Rough figures, taken from calculations and perturbed at random

Crystal & Symmetry & Case & Method & Migration barrier (in all three dimensions) [eV] \\
\hline
TiO2 & I41/amd & Ge migration by the interstitial mechanism, anatase, charge +4 & approximate r2SCAN & 1.04 \\